| crystal | functional | unrelaxed work of separation [J/m²] |
|---|---|---|
| monolayer PdSe2 on NbN(100) | ML-r2SCAN+rVV10 | 2.61 |
| monolayer PdS2 on Pt(110) | ML-r2SCAN+rVV10 | 1.81 |
| single-layer α-In2Se3 (octahedral In down)/VTe2 | ML-r2SCAN+rVV10 | 0.26 |
| single-layer GaS/Ag(100) | ML-r2SCAN+rVV10 | 0.47 |
| monolayer SnS2 on Ti2CCl2 | ML-r2SCAN+rVV10 | 0.23 |
| single-layer SnSe2/Rh(100) | ML-r2SCAN+rVV10 | 5.18 |
| single-layer MoTe2/NbS2 | ML-r2SCAN+rVV10 | 0.37 |
| monolayer HfS2 on Os(10-10) | ML-r2SCAN+rVV10 | 1.88 |